Estimated by a model fitted to DFT

## P4/mmm FePt(001)/P-62m Pd₂Ge(10-10) interface
ML-estimated r2SCAN+rVV10 results
work of separation W_sep: 3.82 J m⁻²

## I4₁md TaAs(101)/Cmcm CaSO₄(001) interface
ML-estimated r2SCAN+rVV10 results
remark: this method failed a lab check: work of separation
work of separation W_sep: 0.31 J m⁻²

## Cmc2₁ Sr₂Nb₂O₇(010)/Fd-3m Si(110) interface
ML-estimated r2SCAN+rVV10 results
work of separation W_sep: 1.25 J m⁻²

## I4/mcm W₂B(101)/R-3m Ba₃P₂O₈(01-15) interface
ML-estimated r2SCAN+rVV10 results
remark: this method failed a lab check: work of separation
work of separation W_sep: 1.44 J m⁻²

## NiAl(110) on Sn-terminated CaSnO₃(010) (orthorhombic perovskite type)
ML-estimated r2SCAN+rVV10 results
remark: this method failed a lab check: a work of adhesion's change between two substrates
work of separation W_sep: 2.23 J m⁻²

## P-31m Ta₂N(10-10)/I4/mmm MoSi₂(001) interface
ML-estimated r2SCAN+rVV10 results
work of separation W_sep: 4.05 J m⁻²

## Nb(110) on ScB₂(10−11) (aluminium diboride type)
ML-estimated r2SCAN+rVV10 results
remark: this method has passed no lab check, and failed one on pairs that react
work of separation W_sep: 3.46 J m⁻²

## Pnma NiSi(001)/P6₃mc AlN(11-20) interface
ML-estimated r2SCAN+rVV10 results
remark: this method failed a lab check: work of separation
work of separation W_sep: 2.47 J m⁻²

## Pbam Ti₉Se₂(010)/I4/mcm KInTe₂(110) interface
ML-estimated r2SCAN+rVV10 results
remark: this method failed a lab check: work of separation
work of separation W_sep: 1.49 J m⁻²

## P63/mmc Mg(0001) on F-43m ZnSe(111)A
ML-estimated r2SCAN+rVV10 results
remark: this method failed a lab check: work of separation
work of separation W_sep: 0.8 J m⁻²

## Pm-3m TbMg(110)/Fm-3m Pt(110) interface
ML-estimated r2SCAN+rVV10 results
work of separation W_sep: 5.04 J m⁻²

## Fm-3m Cs2GeF6(110) on Pm-3m LaAlO3(110)
ML-estimated r2SCAN+rVV10 results
work of separation W_sep: 0.64 J m⁻²

## P4/mmm FePt(001) on P-3m1 MgAl2C2(10-11)
ML-estimated r2SCAN+rVV10 results
remark: this method failed a lab check: work of separation
work of separation W_sep: 2.13 J m⁻²

## R32 Ni₃Se₂(11-20)/Fm-3m Pb(111) interface
ML-estimated r2SCAN+rVV10 results
work of separation W_sep: 1.95 J m⁻²

## Fm-3m LiCl(100) on Fm-3m CdO(100)
ML-estimated r2SCAN+rVV10 results
work of separation W_sep: 0.52 J m⁻²

## P6₃/mmc PtSn(10-10)/P-3m1 ZrTe₂(0001) interface
ML-estimated r2SCAN+rVV10 results
work of separation W_sep: 0.55 J m⁻²